ML-DFT-r2SCAN predicts that Ni7PdPt3 (space group P1) has a phonon free energy at 298 K of -19 meV atom⁻¹.

ML-DFT-r2SCAN predicts that orthorhombic CuAlS2 (space group Pna21) has a phonon free energy at 298 K of 7 meV atom⁻¹.

ML-DFT-r2SCAN gives tetragonal Nb4MnAl (space group P4mm) a phonon free energy at 298 K of -11 meV atom⁻¹.

ML-DFT-r2SCAN gives orthorhombic Sc6Mo2CN5 (space group Amm2) a phonon free energy at 298 K of 45 meV atom⁻¹.

ML-r2SCAN+U predicts that Na2Mn15Cr9O52 (space group C2/m) has a phonon free energy at 298 K of 59 meV atom⁻¹.

ML-DFT-r2SCAN gives KLi2Tl2InS6 (space group Cmcm) a phonon free energy at 298 K of -22 meV atom⁻¹.

ML-DFT-r2SCAN predicts that RbSi3BP4 (space group P21/m) has a phonon free energy at 298 K of 24 meV atom⁻¹.

ML-DFT-r2SCAN predicts that triclinic BaAg2SiTeS3 (space group P1) has a phonon free energy at 298 K of -38 meV atom⁻¹.

ML-DFT-r2SCAN predicts that tetragonal In5Si3Ge3Pd5 (space group I4/mcm) has a phonon free energy at 298 K of -37 meV atom⁻¹.

ML-r2SCAN+rVV10 predicts that Cs6CdS4 (space group P63mc) has a phonon free energy at 298 K of -71 meV atom⁻¹.

ML-r2SCAN+rVV10 predicts that trigonal Li2ZrN2 (space group P-3m1) has a phonon free energy at 298 K of 61 meV atom⁻¹.

ML-r2SCAN+rVV10 gives cubic Li8HfSb4 (space group Fd-3m) a phonon free energy at 298 K of -11 meV atom⁻¹.

ML-r2SCAN+rVV10 gives tetragonal CuIn4AlSe8 (space group P-42m) a phonon free energy at 298 K of -39 meV atom⁻¹.

ML-DFT-r2SCAN gives S5As3 (space group I4/mcm) a phonon free energy at 298 K of -19 meV atom⁻¹.

ML-DFT-r2SCAN predicts that monoclinic Y3HfO6 (space group P21/m) has a phonon free energy at 298 K of 32 meV atom⁻¹.

ML-DFT-r2SCAN predicts that orthorhombic Mg5Se4O (space group Immm) has a phonon free energy at 298 K of -8 meV atom⁻¹.